These calculated values have been blurred a little, so none is exact

Formula  Symmetry  Case  Functional  Remark  Result
fluorite CaF2  -  fluorine divacancy  approximate HSE06 hybrid DFT  -  (0/-) charge transition level below the CBM 1.21 eV
4H-SiC  P63mc  As on Si's site next to Ge on Si's site  approximate HSE06 hybrid DFT  -  complex binding energy (positive if bound) for Fermi level at the valence band maximum 0.2 eV
alpha-quartz SiO2  P3221  Hf on Si's site next to S on O's site  approximate HSE06 hybrid DFT  the host may rearrange around Hf_Si–S_O(+2)  (2+/+) charge transition level above the VBM 1.42 eV
ordered Si0.5Ge0.5  F-43m  gallium hopping between interstitial positions, ordered zinc-blende, +1 charge state  approximate r2SCAN meta-GGA  -  migration barrier for 3D diffusion 1.89 eV